Estimates from a network trained on simulations.

Calculations on ZnSrO₂ (space group R3̄m) (temp. 300 K) with ML-DFT-r2SCAN yield a κ_L (isotopically pure) of 9.0 W/(m K).

Calculations on Al₂SrP₂ (space group R3̄m) (temp. 300 K) with ML-DFT-r2SCAN yield a κ_L (isotopically pure) of 15.2 W/(m K).

With ML-DFT-r2SCAN, we obtain for OSnTe (space group P2₁3) a r2SCAN-BTE orientationally averaged lattice thermal conductivity at room temperature in the isotopically pure limit of 1.54 W/(m K).

With ML-DFT-r2SCAN, we obtain for calcium ferrite-type In₂SrO₄ (temp. 300 K) a κ_L (isotopically pure) of 7.2 W/(m K).

With ML-DFT-r2SCAN, we obtain for RbTlBaZn2Si2Te8 (space group P222) (temperature: 300) a r2SCAN-BTE orientationally averaged lattice thermal conductivity at room temperature in the isotopically pure limit of 0.33 W/(m K).

With ML-DFT-r2SCAN, we obtain for NbAgO₃ (space group R3c) a r2SCAN-BTE orientationally averaged lattice thermal conductivity at room temperature in the isotopically pure limit of 2.67 W/(m K).

With ML-DFT-r2SCAN, we obtain for CuGaGe2N4 (space group I-4) (at 300 K) a κ_L (isotopically pure) of 56 W/(m K).

Calculations on AlCdAgTe₃ (space group C222₁) (temperature: 300) with ML-DFT-r2SCAN yield a r2SCAN-BTE orientationally averaged lattice thermal conductivity at room temperature in the isotopically pure limit of 1.64 W/(m K).

Calculations on GaOBr (space group Pca2₁) (temperature: 300) with ML-r2SCAN+rVV10 yield a r2SCAN-BTE orientationally averaged lattice thermal conductivity at room temperature in the isotopically pure limit of 2.95 W/(m K).

With ML-r2SCAN+rVV10, we obtain for Al2GeSiTe6 (space group Cm) a r2SCAN-BTE orientationally averaged lattice thermal conductivity at room temperature in the isotopically pure limit of 1.58 W/(m K).

With ML-DFT-r2SCAN, we obtain for AlGdCaO₄ (space group I4mm) (temp. 300 K) a κ_L (isotopically pure) of 6.8 W/(m K).

With ML-DFT-r2SCAN, we obtain for Zn4DyO(BO3)3 (space group Cm) (at 300 K) a κ_L (isotopically pure) of 2.17 W/(m K).

With ML-r2SCAN+rVV10, we obtain for AlSrLiSb₂ (space group P3m1) (temperature: 300) a r2SCAN-BTE orientationally averaged lattice thermal conductivity at room temperature in the isotopically pure limit of 5.5 W/(m K).

Calculations on LiCeTe₂ (space group P2₁/c) (temp. 300 K) with ML-DFT-r2SCAN yield a κ_L (isotopically pure) of 1.41 W/(m K).

With ML-DFT-r2SCAN, we obtain for Ru₂CaO₅ (space group P1̄) (temp. 300 K) a κ_L (isotopically pure) of 8.5 W/(m K).

With ML-DFT-r2SCAN, we obtain for AlZn₂SiPSe₄ (space group C222) (temp. 300 K) a κ_L (isotopically pure) of 10.8 W/(m K).